Task: estimate the ML-r²SCAN result for Zn4Ga2O7 (P63/mmc) (remark: without LO-TO splitting).
Answer: top optical phonon 718 cm⁻¹

Q: What does ML-r2SCAN+rVV10 give for HSbTeO$_{5}$ (P2$_{1}$/c) (remark: without LO-TO splitting)?
A: The top optical phonon is 3360 cm⁻¹.

Q: What does ML-HSE06 give for Sr3Mo2O9 (R-3c) (remark: without LO-TO splitting)?
A: The top optical phonon is 886 cm⁻¹.

Q: What does ML-HSEsol give for MgZn$_{2}$Te$_{3}$ (Cmc2$_{1}$) (remark: without LO-TO splitting)?
A: The top optical phonon is 259 cm⁻¹.